* SrI2 [Pnma], for T = 300 K: ML-r²SCAN+rVV10 monoisotopic lattice thermal conductivity 0.81 W m⁻¹ K⁻¹
* LaAlGe2O7 [P21/c], at 300 K: ML-r2SCAN meta-GGA monoisotopic lattice thermal conductivity 4.8 W m⁻¹ K⁻¹
* CaK6S4 [P63mc], for T = 300 K: ML-r²SCAN+rVV10 monoisotopic lattice thermal conductivity 1.35 W m⁻¹ K⁻¹
* Ba3CeSe7 [Imm2]: ML-r²SCAN+rVV10 direction-averaged phonon thermal conductivity of the isotopically pure crystal at 300 K from the Boltzmann transport equation with r2SCAN 1.48 W m⁻¹ K⁻¹
* CrNa2F4 [P21/c], for T = 300 K: ML-r²SCAN+U monoisotopic lattice thermal conductivity 1.89 W m⁻¹ K⁻¹
* CdCa3S4 [P-43m], for T = 300 K: ML-r²SCAN+rVV10 monoisotopic lattice thermal conductivity 5.4 W m⁻¹ K⁻¹
* MgSr3BaCsSbTe4 [Pmn21], temperature: 300: ML-r2SCAN meta-GGA direction-averaged phonon thermal conductivity of the isotopically pure crystal at 300 K from the Boltzmann transport equation with r2SCAN 1.53 W m⁻¹ K⁻¹
* BeMgO2 [I-42d]: ML-r²SCAN+rVV10 direction-averaged phonon thermal conductivity of the isotopically pure crystal at 300 K from the Boltzmann transport equation with r2SCAN 35 W m⁻¹ K⁻¹
* Cd5OTe4 [I-4m2]: ML-r2SCAN meta-GGA direction-averaged phonon thermal conductivity of the isotopically pure crystal at 300 K from the Boltzmann transport equation with r2SCAN 1.76 W m⁻¹ K⁻¹
* InBiBa2Se5 [Cmc21], for T = 300 K: ML-r²SCAN+rVV10 monoisotopic lattice thermal conductivity 1.22 W m⁻¹ K⁻¹
* Sn2ZnF6 [P21/c], for T = 300 K: ML-r2SCAN meta-GGA monoisotopic lattice thermal conductivity 0.89 W m⁻¹ K⁻¹
* Al4SiAs2Te [I-4], temperature: 300: ML-r2SCAN meta-GGA direction-averaged phonon thermal conductivity of the isotopically pure crystal at 300 K from the Boltzmann transport equation with r2SCAN 28.6 W m⁻¹ K⁻¹
* Cd3TeS2 [Imm2], temperature: 300: ML-r²SCAN+rVV10 direction-averaged phonon thermal conductivity of the isotopically pure crystal at 300 K from the Boltzmann transport equation with r2SCAN 4.1 W m⁻¹ K⁻¹
* Ni6OI11 [C2], at 300 K: ML-r²SCAN+U monoisotopic lattice thermal conductivity 0.80 W m⁻¹ K⁻¹
* TaLi3O4 [P2/c]: ML-r2SCAN meta-GGA direction-averaged phonon thermal conductivity of the isotopically pure crystal at 300 K from the Boltzmann transport equation with r2SCAN 3.3 W m⁻¹ K⁻¹
* Cr2Sr3O4Cl2 [I4/mmm], for T = 300 K: ML-r2SCAN meta-GGA monoisotopic lattice thermal conductivity 3.8 W m⁻¹ K⁻¹
* DyKO2 [R-3m], for T = 300 K: ML-r2SCAN meta-GGA monoisotopic lattice thermal conductivity 8.9 W m⁻¹ K⁻¹
* HfB4O8 [C2/c], for T = 300 K: ML-r2SCAN meta-GGA monoisotopic lattice thermal conductivity 14.5 W m⁻¹ K⁻¹
* Sm2SiMnO6 [P-1], for T = 300 K: ML-r²SCAN+U monoisotopic lattice thermal conductivity 3.17 W m⁻¹ K⁻¹
* Zn3Y5PS9 [Pc], for T = 300 K: ML-r2SCAN meta-GGA monoisotopic lattice thermal conductivity 1.47 W m⁻¹ K⁻¹
* Be2GeSiN4 [Pmn21], temperature: 300: ML-r2SCAN meta-GGA direction-averaged phonon thermal conductivity of the isotopically pure crystal at 300 K from the Boltzmann transport equation with r2SCAN 95 W m⁻¹ K⁻¹
* Tc3Co2Mn7Sc6O30 [R3], for T = 300 K: ML-r²SCAN+U monoisotopic lattice thermal conductivity 5.3 W m⁻¹ K⁻¹
* GaBaSi4O3N5 [Cmc21], for T = 300 K: ML-r2SCAN meta-GGA monoisotopic lattice thermal conductivity 3.5 W m⁻¹ K⁻¹
* ZnYSbO [P4/nmm], for T = 300 K: ML-r2SCAN meta-GGA monoisotopic lattice thermal conductivity 2.71 W m⁻¹ K⁻¹